Estimates for ideal, clean interfaces

RuO2(110) with a TiN(001) overlayer / surrogate r²SCAN+rVV10 (remark: this method has passed no lab check, and failed one on pairs that react) / interfacial work of separation: 2.69 J/m²
ZrSi(010)/Ca(110) junction / surrogate r²SCAN+rVV10 / interfacial work of separation: 1.59 J/m²
TiO(201)/TmTl(100) junction / surrogate r²SCAN+rVV10 / interfacial work of separation: 2.89 J/m²
Pm-3m TaIr3(111) on Pnma Pd3B(010) / surrogate r²SCAN+rVV10 / interfacial work of separation: 3.97 J/m²
MgAg(110)/PdS(101) junction / surrogate r²SCAN+rVV10 (remark: this method failed a lab check: work of separation) / interfacial work of separation: 1.99 J/m²
I4/mmm Pt2Si(101) on P63/mmc ZrNi3(10-10) / surrogate r²SCAN+rVV10 / interfacial work of separation: 3.57 J/m²
hexagonal La(0001)/AlP(110) junction / surrogate r²SCAN+rVV10 (remark: this method failed a lab check: work of separation) / interfacial work of separation: 1.87 J/m²
Au(110)/Li2CeP2(10-11) junction / surrogate r²SCAN+rVV10 (remark: this method failed a lab check: work of separation) / interfacial work of separation: 1.67 J/m²
CoPt(100)/TlSbTe2(11-20) junction / surrogate r²SCAN+rVV10 (remark: this method failed a lab check: work of separation) / interfacial work of separation: 1.91 J/m²
CoAl(100)/cubic ZnS(110) junction / surrogate r²SCAN+rVV10 (remark: this method failed a lab check: work of separation) / interfacial work of separation: 2.78 J/m²
ScAlO3(100)/Cs2SnCl6(110) junction / surrogate r²SCAN+rVV10 / interfacial work of separation: 0.4 J/m²
KErS2(10-14)/SiGe(110) junction / surrogate r²SCAN+rVV10 / interfacial work of separation: 0.78 J/m²
Er(0001)/AuSn(0001) junction / surrogate r²SCAN+rVV10 / interfacial work of separation: 3.27 J/m²
Co2FeAl(100)/Mg(0001) junction / surrogate r²SCAN+rVV10 / interfacial work of separation: 3.03 J/m²
In4Se3(010)/CuCrO2(1-102) junction / surrogate r²SCAN+rVV10 / interfacial work of separation: 0.5 J/m²
W2C(101)/Pm(0001) junction / surrogate r²SCAN+rVV10 / interfacial work of separation: 3.69 J/m²